Machine-learning estimates, not calculations

When the Li_Hf–Cu_Zr pair in monoclinic HfZrO₄ (hafnium zirconium oxide) (space group Pc) (long-range-ordered alloy) is calculated with ML-estimated hybrid DFT (HSE06) (remark: shallow levels aren't counted), the (2-/-) thermodynamic transition level below the conduction band edge is 4.24 eV. We ran ML-estimated hybrid DFT (HSE06) on Ag on Al's site next to Te on O's site in α-Al2O3 (space group R-3c) (remark: shallow levels aren't counted) and found that its (3+/4+) thermodynamic transition level above the valence band edge is 0.44 eV. When Zr migration by the interstitial mechanism in GaN (space group P63mc) (wurtzite, charge +2) is calculated with estimated DFT (r2SCAN), the migration barrier is 1.8 eV. We ran ML-estimated hybrid DFT (HSE06) on interstitial N diffusion in MgO (magnesium oxide) (-3 charge state) and found that its migration barrier is 2.04 eV. When the Mnᵢ–Sr_La pair in hexagonal La₂O₃ is calculated with ML-predicted hybrid DFT (HSE06), the binding energy of the complex (neutral pair from neutral constituents, positive means attraction) is 3.36 eV. When the Zn_Ga–Y_In pair in monoclinic InGaZnO₄ (indium gallium zinc oxide) (space group P2/m) (long-range-ordered alloy) is calculated with estimated hybrid DFT (HSE06), the binding energy of the complex (neutral pair from neutral constituents, positive means attraction) is 0.06 eV. When the Liᵢ–Ba_Si pair in alpha-quartz SiO₂ is calculated with estimated hybrid DFT (HSE06), the binding energy of the complex (Fermi level at the conduction band minimum, positive means attraction) is 0.87 eV. We ran ML-hybrid DFT (HSE06) on the S_C–F_C pair in cubic C (space group Fd-3m) (remark: shallow levels aren't counted) and found that its (2+/3+) thermodynamic transition level above the valence band edge is 0.03 eV.